Surrogate-model predictions

Calculations on migration of the N interstitial in 3C-silicon carbide (charge state +2) with ML-estimated HSE06 yield a migration barrier of 2.77 eV.